Estimated by a model fitted to DFT

With ML-predicted HSE06, we obtain for B on Hf's site next to a vacancy of O in monoclinic HfO2 [P21/c] an Eb (positive = bound) for B_Hf[-1] + v_O[+1] ⇌ (B_Hf-v_O)[0] of 1.13 eV.
Calculations on the Cl–C complex (Cl_Si–Cᵢ) in 4H-SiC with ML-HSE06 yield an Eb (positive = bound) for Fermi level in the middle of the gap of 3.93 eV.
Calculations on the Cr–Cl complex (Cr_Si–Clᵢ) in diamond cubic Si [Fd3̄m, No. 227] with ML-HSE06 yield an Eb (positive = bound) for Fermi level at the conduction band minimum of 0.99 eV.
Calculations on the Ga–Sn complex (Ga_Si–Sn_Si) in alpha-quartz SiO₂ with estimated HSE06 yield an Eb (positive = bound) for Ga_Si[+1] + Sn_Si[0] ⇌ (Ga_Si-Sn_Si)[+1] of 0.17 eV.
Calculations on the As–Te complex (As_N–Te_N) in wurtzite GaN [P6₃mc, No. 186] with estimated HSE06 yield an Eb (positive = bound) for As_N[+1] + Te_N[+2] ⇌ (As_N-Te_N)[+3] of 0.55 eV.
Calculations on the As–Si complex (As_Al–Si_Al) in sapphire (Al₂O₃) with surrogate HSE06 yield an Eb (positive = bound) for As_Al[-2] + Si_Al[+1] ⇌ (As_Al-Si_Al)[-1] of 1.18 eV.